Estimates, from a fitted model

# ML-estimated band gap [electronvolts]; ML-estimated static dielectric constant; ML-estimated thermal conductivity [W m⁻¹ K⁻¹]
Cd0.9Hg0.1Te, 1.11 11.1 1.60
TlSm(PS3)2, 2.55 13.3 0.81
BaPrAgO3 (space group Pnma), 3.06 18.9 1.30
BaRe0.85Fe0.15H9, 3.01 8.4 1.94
Sb1.97Nb0.03O5, 3.43 13.3 12.2
Bi0.9Ru0.1NbO4, 2.44 47.8 1.56
AgCuHg0.85Zn0.15GeSe4, 0.82 15.3 0.80
Dy4SbAlS9, 2.19 18.3 0.78
SmCd4B3O10, 3.72 12.0 2.12
GePt2O6, 2.04 12.1 24.5
Ga0.75P0.25GeTe, 0.97 14.1 3.58
PPbN2, 2.64 29.5 5.0
CsHoCdS3 (space group Cmcm, No. 63), 3.21 11.3 1.11
FeCO2, 2.67 7.9 5.9
CoH14Mo0.05S0.95O11, 3.68 5.1 1.37
Ba2O5Te, 3.69 15.8 1.73
Cu1.8Ag0.2ZnSnS4, 1.49 10.6 2.86
In5FeCl4O7, 2.67 11.8 3.54
SbTeI0.4Br0.6, 1.22 47.1 0.70
Cs0.95K0.05MnBr3, 4.29 7.3 0.60
MgZrSe3, 1.71 22.0 1.72
Na5ReN4, 2.34 8.9 3.55
Li0.3Na0.7F, 11.33 6.2 8.2
LiYBr4, 5.23 7.9 0.88
Ge0.13TePb0.87, 0.30 366 1.33
Zn3As1.8P0.2, 0.98 17.9 2.47
Ce0.5La0.5HBr2 (space group P6_3/mmc, No. 194), 3.00 9.2 1.52
K2Re0.8Ir0.2H9, 5.03 5.7 1.93
H2C1.4F0.6O, 5.44 3.45 2.07
Ga1.1In0.8Cu6S6, 1.49 11.4 1.09
CuGa0.03In2.97As2Se2, 0.60 13.5 4.04
Li0.5Zn0.3Ge1.7Ga0.5N3, 3.43 9.8 11.6